Surrogate-model predictions

Within ML-r2SCAN+rVV10, tetragonal Ba2TiSi2O8(110) covered by fcc Cu(110) (remark: this method failed a lab check: work of separation) is found to have a work of separation of 1.26 J/m².
hexagonal CaAgP(10-10) covered by α-Al(111) was studied in ML-r2SCAN+rVV10 (remark: this method failed a lab check: work of separation), where its work of separation equals 1.77 J/m².